Mg2Ti2SiIr2Pt5 (P3m1, trigonal) was studied in ML-DFT (r2SCAN), where its formation energy equals -0.9 eV per atom.
Within ML-DFT (r2SCAN), Pd5ZnSb (P4/mmm) is found to have a formation energy of -0.4 eV per atom.